Estimates for ideal, clean interfaces

1. Cd(0001) on Ni2B(112) (CuAl2 structure): surrogate r²SCAN+rVV10 (remark: this method has passed no lab check, and failed one on pairs that react) W_sep 2.5 J/m²
2. Zr2Si(211) [I4/mcm] on top of YGe(001) [Cmcm]: surrogate r²SCAN+rVV10 W_sep 2.2 J/m²
3. NbSi2(10-10) [P6_222] on top of LaOF(100) [P4/nmm]: surrogate r²SCAN+rVV10 (remark: this method failed a lab check: work of separation) W_sep 1.4 J/m²
4. Fm-3m Pd(111) on I4/mmm Sr4P2O(001): surrogate r²SCAN+rVV10 (remark: this method failed a lab check: work of separation) W_sep 1.9 J/m²
5. Nb5Se4(100) [I4/m] on top of BiGaO3(100) [Pcca]: surrogate r²SCAN+rVV10 (remark: this method failed a lab check: work of separation) W_sep 0.6 J/m²
6. Mg(0001) on TaN-ended Ta2N(−12−11) (ε-Fe2N structure): surrogate r²SCAN+rVV10 (remark: this method has passed no lab check, and failed one on pairs that react) W_sep 2.5 J/m²
7. Fm-3m Co(111) on Pnma Sn2S3(001): surrogate r²SCAN+rVV10 (remark: this method failed a lab check: work of separation) W_sep 1.7 J/m²
8. P6/mmm AlB2(0001) on Pm-3n Nb3Au(110): surrogate r²SCAN+rVV10 W_sep 4.9 J/m²
9. P4/mmm MnPt(110) on Pm-3m RbCaF3(110): surrogate r²SCAN+rVV10 (remark: this method failed a lab check: work of separation) W_sep 0.9 J/m²
10. ThN(111) [Fm-3m] on top of YI3(0001) [R-3]: surrogate r²SCAN+rVV10 (remark: this method failed a lab check: work of separation) W_sep 0.5 J/m²
11. Fddd TiSi2(010) on Fd-3m PrPt2(111): surrogate r²SCAN+rVV10 W_sep 3.2 J/m²
12. AlB2(10-12) [P6/mmm] on top of Co2Al9(001) [P2_1/c]: surrogate r²SCAN+rVV10 W_sep 3.4 J/m²